Machine-learning estimates, not calculations

β-Ga2O3, Se_O-Ti_Ga pair
functional: ML-estimated HSE06
complex binding energy, Se_O(+2) + Ti_Ga(+1) → Se_O–Ti_Ga(+3): -0.79 eV

m-ZrO2, Si substituting for O paired with a V_O vacancy
functional: ML-HSE06
binding energy of the pair in charge state +6: -0.1 eV

wurtzite ZnO, N on O's site next to interstitial Co
functional: ML-HSE06
binding energy of the pair in charge state 0: 0.84 eV

monoclinic HfO2, B on Hf's site next to interstitial Mn
functional: estimated HSE06
equilibrium binding energy at mid-gap: 2.33 eV

2H-WS2, extra, interstitial K atom beside a W vacancy
functional: ML-HSE06
defect-pair binding energy for v_W(-2) + K_i(+1) → v_W–K_i(-1): 1.59 eV

diamond cubic Si, substitutional N on the Si site as a nearest neighbour of an extra Cr atom between lattice sites
functional: estimated HSE06
equilibrium binding energy at mid-gap: 1.53 eV

bixbyite In2O3, sodium on the indium site next to the indium vacancy
functional: ML-estimated HSE06
pair binding energy (Na_In(-2) + v_In(0) → Na_In–v_In(-2)): 0.71 eV

wurtzite AlN (P63mc), complex of zirconium substituting for aluminum and an extra, interstitial aluminum atom
functional: estimated HSE06
association energy for Zr_Al(0) + Al_i(+1) → Zr_Al–Al_i(+1): 1.47 eV

rutile GeO2 (P42/mnm), nearest-neighbour pair of one S atom in place of a host O atom and As on the Ge sublattice
functional: ML-HSE06
defect-pair binding energy for As_Ge(+1) + S_O(0) → As_Ge–S_O(+1): 0.2 eV

3C-SiC, B on C's site next to interstitial Cr
functional: ML-HSE06
Fermi-level-dependent binding energy at mid-gap: 1.86 eV

α-quartz SiO2, interstitial F next to interstitial O
functional: estimated HSE06
reaction energy gain for F_i(-1) + O_i(-2) → F_i–O_i(-3): -1.01 eV

wurtzite GaN, Cd on Ga's site next to Lu on Ga's site
functional: ML-estimated HSE06
binding energy with the Fermi level at the valence band's top: 0.06 eV